| Crystal | Symmetry | Functional | Remark | Result |
|---|---|---|---|---|
| TiTaTe4 | C2/m | ML-DFT-HSE06 | - | predicted energy band gap 0.00 eV |
| HfIrIn2 | Cmcm | ML-DFT-r2SCAN | - | predicted energy band gap 0.00 eV |
| As29C71 glass (density 2.445 g/cm³) | - | ML-r²SCAN+rVV10 | a learned potential made the glass | Young's modulus of elasticity 188 GPa |
| ZnSe–Hg0.1875Zn0.5Mg0.3125S heterointerface on GaAs(001) | - | ML-HSE06 with spin–orbit coupling | this method failed a lab check | ΔEc (Hg0.1875Zn0.5Mg0.3125S relative to ZnSe) -0.30 eV |